Estimated by a model fitted to DFT

rhombohedral LiRhO₂(101̄4)/rhombohedral InSe(0001) by ML-estimated r2SCAN+rVV10 → work of separation per unit area 0.56 J/m^2
fcc Al(110)/orthorhombic Ag₂SO₄(001) by ML-estimated r2SCAN+rVV10 (remark: this method failed a lab check: work of separation) → work of separation per unit area 1.89 J/m^2